Machine-learning estimates, not calculations

surrogate r2SCAN gives Cu hopping via vacancies in SiC (space group P63mc) (4H, on C's site, paired with a vacancy of C, charge 0) a long-range migration barrier of 3.66 eV.
ML-r2SCAN predicts that interstitial Br atoms with charge +1 in bulk 2H-WSe2 has a migration enthalpy of 0.98 eV.
surrogate r2SCAN gives K_N + V_N complex in TiN (rock-salt) a migration barrier of 3.41 eV.
estimated r2SCAN gives Pt(i) in charge state +2 in zircon, ZrSiO4 a migration barrier of 1.09 eV.
estimated HSE06 gives interstitial Ge diffusion in Si3N4 (space group P63/m) (β-phase, charge +1) a long-range migration barrier of 0.12 eV.
ML-r2SCAN predicts that Si on interstitial sites in the +2 charge state in Y2O3 (bixbyite) has an activation energy for migration of 1.71 eV.
ML-estimated r2SCAN gives W on interstitial sites in the +2 charge state in garnet Y3Al5O12 a hopping barrier for long-range diffusion of 1.37 eV.
ML-estimated HSE06 predicts that Hf-site Cd with an adjacent Hf vacancy in charge state -6 in polar orthorhombic HfO2 has an energy barrier for diffusion (excluding formation) of 2.42 eV.
estimated HSE06 predicts that the -2 state of interstitial S in wurtzite BeO has a hopping barrier for long-range diffusion of 2.26 eV.
estimated r2SCAN gives vacancy-mediated carbon diffusion in GaAs (space group F-43m) (zinc-blende, on As's site, paired with a vacancy of As, charge -2) a kinetic barrier to long-range diffusion of 2.54 eV.
surrogate r2SCAN predicts that P(Ni) diffusing via V(Ni) in Ni (fcc) has a diffusion barrier of 1.19 eV.
ML-r2SCAN predicts that the W interstitial in the 0 charge state in CdTe (space group F-43m) (zinc-blende) has a migration enthalpy of 0.76 eV.
ML-r2SCAN predicts that Ta substituting Y and migrating via a Y vacancy, q = -2 in rhombohedral YOF has a long-range migration barrier of 3.25 eV.
ML-r2SCAN predicts that W(i) [+2] in β-Ga2O3 has a migration enthalpy of 1.2 eV.
ML-r2SCAN predicts that Mn_int in the +2 charge state in zinc-blende BAs has an energy barrier for diffusion (excluding formation) of 1.81 eV.
estimated r2SCAN predicts that the interstitial Mo atom in charge state +3 in Cu2O (space group Pn-3m) (cuprite) has a migration barrier of 0.92 eV.
ML-predicted r2SCAN predicts that Mo_i [+4] in ZrO2 (tetragonal) has a rate-limiting migration barrier of 2.41 eV.
ML-predicted r2SCAN gives Si_Ga + V_Ga complex in the +2 charge state in GaSb (space group F-43m) (zinc-blende) a migration energy of 1.89 eV.
estimated DFT-r2SCAN predicts that vacancy-mediated vanadium diffusion on the Si sublattice in diamond-cubic Si (space group Fd-3m, cubic) (neutral) has a migration barrier of 1.75 eV.
ML-r2SCAN predicts that Br atom at an interstitial site in the +3 charge state in wurtzite GaN has a migration barrier of 1.35 eV.
ML-r2SCAN gives Hf atom at an interstitial site with charge +1 in GaP (space group F-43m) (zinc-blende) a migration barrier of 1.74 eV.
surrogate r2SCAN gives vacancy-assisted Ca on Sc sites (with V_Sc), q = -4 in Sc2O3 (space group Ia-3) (bixbyite) a kinetic barrier to long-range diffusion of 2.49 eV.
ML-estimated HSE06 predicts that interstitially diffusing Sc with charge +3 in rutile TiO2 has a migration energy of 0.76 eV.
surrogate r2SCAN gives P_Ti bound to a nearest-neighbour Ti vacancy in C54 TiSi2 a kinetic barrier to long-range diffusion of 3.48 eV.
estimated r2SCAN gives interstitially diffusing B in charge state +1 in InGaZnO4 (ordered crystalline) a migration enthalpy of 1.26 eV.
ML-r2SCAN predicts that the +2 state of substitutional C on the O sublattice diffusing with a O vacancy in SiO2 (α-quartz) has a rate-limiting migration barrier of 3.68 eV.
surrogate r2SCAN gives the +2 state of Mo on interstitial sites in ZnSe (zinc-blende) an activation energy for migration of 0.83 eV.
ML-estimated r2SCAN gives the interstitial Cr atom [0] in LaAlO3 (rhombohedral) an activation energy for migration of 1.52 eV.
ML-estimated HSE06 gives diffusing K interstitials with charge +1 in CaF2 (space group Fm-3m) (fluorite-type) a migration barrier of 1.98 eV.
surrogate r2SCAN gives mobile interstitial B carrying total charge +3 in GeO2 (α-quartz) a migration energy of 0.83 eV.